Estimated by a model fitted to DFT

## 3C-SiC (F-43m), nearest-neighbour pair of the Sc-on-C substitution and Lu occupying one Si site
estimated HSE06 results
stabilization energy of the pair in Lu_Si(0) + Sc_C(+2) → Lu_Si–Sc_C(+2): 1.98 eV

## monoclinic HfO2 (P21/c), substitutional S on the O site directly beside one Mn atom in place of a host Hf atom
ML-estimated HSE06 results
binding energy associated with Mn_Hf(+1) + S_O(+6) → Mn_Hf–S_O(+7): 1.09 eV

## wurtzite GaN, Br on the N sublattice with substitutional As on the Ga site as its nearest neighbour
ML-predicted HSE06 results
binding energy (positive if they attract) (As_Ga(+2) + Br_N(+2) → As_Ga–Br_N(+4)): -1.85 eV

## monoclinic ZrO2, Nb on Zr's site next to Sn on Zr's site
ML-estimated HSE06 results
complex binding energy with E_F at the host's own trapped hole's level: -0.04 eV

## MgO (Fm-3m), C_Mg-Be_i pair
estimated HSE06 results
binding energy (attraction positive) for C_Mg(-1) + Be_i(0) → C_Mg–Be_i(-1): 4.82 eV

## alpha-Al2O3 (R-3c), W on Al's site next to Zn on Al's site
surrogate HSE06 results
pair binding energy (W_Al(+1) + Zn_Al(-1) → W_Al–Zn_Al(0)): 0.51 eV

## silicon, F_i-Fe_i complex
ML-HSE06 results
binding energy (positive if they attract) (F_i(+1) + Fe_i(0) → F_i–Fe_i(+1)): 0.45 eV

## Hf0.5Zr0.5O2 in hafnia's polar orthorhombic form, with Hf and Zr in alternate (001) planes, S_O substitutional defect adjacent to the H_i defect
surrogate HSE06 results
binding energy for S_O(0) + H_i(+1) → S_O–H_i(+1): 0.28 eV